Approximate values from a learned model (not first-principles results).

* glassy Zr18.9Mg11.8La8.6O57N3.6: ML-r2SCAN meta-GGA (remark: a learned potential made the glass) static relative permittivity 21.6
* glassy Sn27.3Zr6O66.7: ML-r2SCAN meta-GGA (remark: a learned potential made the glass) static relative permittivity 15.7
* glassy Hf28.3Mg7.5O64.2: ML-r2SCAN meta-GGA (remark: a learned potential made the glass) static relative permittivity 18.0
* amorphous Hf41Zr34P25 oxide: ML-r2SCAN meta-GGA (remark: a learned potential made the glass) static relative permittivity 14.5